1. Rb2MgZn2S4 in C2/m: ML-r2SCAN meta-GGA mh* 1.32 m₀